ML-r2SCAN+rVV10 gives triclinic FeZrLa6NaI14 [P1, No. 1] a vibrational free energy (100 K) of 5 meV/atom.